Surrogate-model predictions

Ga on In's site next to interstitial Na in zinc-blende InP (space group F-43m) was studied in estimated hybrid DFT (HSE06), where its pairing energy for neutral pair from neutral constituents (positive means attraction) equals 0.02 eV.
Within surrogate hybrid DFT (HSE06), the Sn-Fe pair ($\mathrm{Sn_{C}}$–$\mathrm{Fe_{i}}$) in cubic carbon (C) (space group Fd-3m, no. 227) is found to have a pairing energy for Fermi energy at the valence band edge (positive means attraction) of 0.79 eV.
The Cd-S pair ($\mathrm{Cd_{Al}}$–$\mathrm{S_{O}}$) in α-alumina (space group R-3c, no. 167) was studied in estimated hybrid DFT (HSE06), where its pairing energy for Fermi energy at mid-gap (positive means attraction) equals 0.25 eV.
Within surrogate hybrid DFT (HSE06), interstitial C next to interstitial Cr in monoclinic HfO2 (space group P21/c) is found to have a pairing energy for neutral pair from neutral constituents (positive means attraction) of 2.04 eV.
The Te-Cu pair ($\mathrm{Te_{O}}$–$\mathrm{Cu_{i}}$) in beta-gallium oxide was studied in ML-predicted hybrid DFT (HSE06), where its pairing energy for $\mathrm{Te_{O}}^{×}$ + $\mathrm{Cu_{i}}^{••}$ -> ($\mathrm{Te_{O}}$–$\mathrm{Cu_{i}}$)$^{••}$ (positive means attraction) equals 0.42 eV.
Within estimated hybrid DFT (HSE06), the Ti-vacancy pair ($\mathrm{Ti_{In}}$–$\mathrm{V_{O}}$) in monoclinic IGZO (InGaZnO$_{4}$) (space group P2/m, no. 10) (alloy in an ordered configuration) is found to have a pairing energy for $\mathrm{Ti_{In}}^{•}$ + $\mathrm{V_{O}}^{×}$ -> ($\mathrm{Ti_{In}}$–$\mathrm{V_{O}}$)$^{•}$ (positive means attraction) of -0.25 eV.
The Ga-vacancy pair ($\mathrm{Ga_{B}}$–$\mathrm{V_{N}}$) in cubic boron nitride (BN) (space group F-43m, no. 216) was studied in ML-predicted hybrid DFT (HSE06), where its pairing energy for $\mathrm{Ga_{B}}$′ + $\mathrm{V_{N}}$′ -> ($\mathrm{Ga_{B}}$–$\mathrm{V_{N}}$)′′ (positive means attraction) equals 4.05 eV.
Within ML-predicted hybrid DFT (HSE06), the Be-C pair ($\mathrm{Be_{Si}}$–$\mathrm{C_{i}}$) in zincblende SiGe (space group F-43m, no. 216) (alloy in an ordered configuration) is found to have a pairing energy for $\mathrm{Be_{Si}}$′′ + $\mathrm{C_{i}}^{•}$ -> ($\mathrm{Be_{Si}}$–$\mathrm{C_{i}}$)′ (positive means attraction) of 1.33 eV.
The vacancy-N pair ($\mathrm{V_{Hf}}$–$\mathrm{N_{i}}$) in monoclinic HZO (HfZrO$_{4}$) (space group Pc, no. 7) (alloy in an ordered configuration) was studied in surrogate hybrid DFT (HSE06), where its pairing energy for neutral pair from neutral constituents (positive means attraction) equals 5.08 eV.
The Be-N pair ($\mathrm{Be_{Si}}$–$\mathrm{N_{i}}$) in silicon (Si) was studied in surrogate hybrid DFT (HSE06), where its pairing energy for Fermi energy at mid-gap (positive means attraction) equals 1.67 eV.
Within estimated hybrid DFT (HSE06), the K-Na pair ($\mathrm{K_{i}}$–$\mathrm{Na_{i}}$) in α-quartz silica is found to have a pairing energy for $\mathrm{K_{i}}$′ + $\mathrm{Na_{i}}^{•}$ -> ($\mathrm{K_{i}}$–$\mathrm{Na_{i}}$)$^{×}$ (positive means attraction) of 1.94 eV.
The F-C pair ($\mathrm{F_{C}}$–$\mathrm{C_{i}}$) in 4H-silicon carbide was studied in surrogate hybrid DFT (HSE06), where its pairing energy for Fermi energy at mid-gap (positive means attraction) equals 4.32 eV.
Within estimated hybrid DFT (HSE06), an Ag-on-Ga substitution complexed with a vanadium interstitial defect in gallium arsenide (GaAs) is found to have a pairing energy for neutral pair from neutral constituents (positive means attraction) of 2.23 eV.
The Ti-Ti pair ($\mathrm{Ti_{Si}}$–$\mathrm{Ti_{Si}}$) in beta-silicon nitride (space group P6$_{3}$/m, no. 176) was studied in surrogate hybrid DFT (HSE06), where its pairing energy for Fermi energy at mid-gap (positive means attraction) equals 0.09 eV.